Rough figures, taken from calculations and perturbed at random

| crystal | case | functional | remark | result |
|---|---|---|---|---|
| monoclinic HfO2 | Ca_Hf-Zr_Hf complex | approximate HSE06 | the host may rearrange around Ca_Hf–Zr_Hf(0) | 0/-2 charge-state transition energy above the VBM 0.81 eV |
| α-Al2O3 | La on Al's site next to Y on Al's site | approximate HSE06 | some electrons of La_Al–Y_Al(-2) may be the host's own | transition level above valence band (-1/-2) 8.28 eV |
| β-Ga2O3 | complex of C replacing an O atom and substitutional Ca on the Ga sublattice | approximate HSE06 | the host may rearrange around C_O–Ca_Ga(+3); C_O–Ca_Ga(+3) may not be converged; the host may rearrange around C_O–Ca_Ga(+1) | +3/+1 charge-state transition energy above the VBM 2.29 eV |
| sinoite (Si2N2O) | oxygen replacing a nitrogen atom | approximate HSE06 | - | ε(+1/-1) referenced to the valence band edge 4.52 eV |